Within ML-DFT (r2SCAN), a-HfO2 with an In3Hf metal gate (remark: a learned potential made the glass; this method failed a lab check) is found to have a Φm,eff of 3.9 eV.